ML estimates for possibly hypothetical materials (not first-principles results)

ML-r2SCAN+rVV10 with HSE06 band edges run on rhombohedral Ca2PI(0001) contacted by tetragonal TiAl(110) (remark: this method failed a lab check) finished: electron Schottky barrier = 0.72 eV
ML-r2SCAN+rVV10 with HSE06 band edges run on P4/mmm TiAl(110) on Pnma Sb2S3(100) (remark: this method failed a lab check) finished: electron Schottky barrier = 0.65 eV
ML-r2SCAN+rVV10 with HSE06 band edges run on cubic BaSnO3(100) contacted by hexagonal Pt2B(0001) (remark: this method failed a lab check) finished: electron Schottky barrier = 0.16 eV
ML-r2SCAN+rVV10 with HSE06 band edges run on cubic NbRuSb(110) contacted by tetragonal Ti4O5(001) (remark: this method failed a lab check) finished: electron Schottky barrier = 0.50 eV
ML-r2SCAN+rVV10 with HSE06 band edges run on rhombohedral Ba3As2O8(0001) contacted by bcc Cs(110) (remark: this method failed a lab check) finished: electron Schottky barrier = 1.12 eV
ML-r2SCAN+rVV10 with HSE06 band edges run on antiperovskite Sr3BiN(110) contacted by bcc Nb(110) (remark: this method failed a lab check) finished: electron Schottky barrier = 0.35 eV
ML-r2SCAN+rVV10 with HSE06 band edges run on trigonal SrMg2N2(0001) contacted by cubic TiW(111) [bcc (111)] (remark: this method failed a lab check) finished: electron Schottky barrier = 0.88 eV
ML-r2SCAN+rVV10 with HSE06 band edges run on zinc-blende ZnTe(100) contacted by trigonal IrGe4(10-11) (remark: this method failed a lab check) finished: electron Schottky barrier = 1.40 eV